crystal & space group & case & method & result \\
\hline
Sr2Fe2CoCu2Sb3O16 & P1 & - & ML-r2SCAN+U & frequency of the uppermost LO branch as q → 0 745 cm^-1 \\
Al3Sc6C2N & C2/m & - & ML-r²SCAN & C_abs/V of a small sphere in water (700–1350 nm) 5.92 μm²/μm³ \\
Al3TiSc4 & P4/mmm & - & ML-r²SCAN & bulk modulus B 81 GPa \\
BaCo2P2O7F2 & Pmmn & - & ML-r2SCAN+U shifted to the HSE06 gap & ideal solar conversion efficiency of a 0.5 micron thick PV cell without phonon-assisted absorption 0.0 % \\
C10H17BN4O5 & P2_1 & - & ML-r2SCAN+rVV10 shifted to the HSE06 gap & ν_d 35.6 \\
SrBPO5 & P3_221 & 300 K & ML-r²SCAN & median phonon group velocity (heat-carrying modes) 2.93 km s⁻¹ \\
Mg3BeS4 & I-42m & (103) surface, from the bulk band edges & ML-r²SCAN & E_vac − E_CBM 2.63 eV \\
BiAu9Zn3 & C2/m & - & ML-r²SCAN & imaginary part of the interband dielectric function at 2 eV 16.5 \\